At the ML-r²SCAN+rVV10 with HSE06 band edges level, scheelite CaWO<sub>4</sub>(001) on top of orthorhombic RbO(013), lattice match 3 shows a valence-band edge of CaWO<sub>4</sub> above that of RbO of -4.53 eV.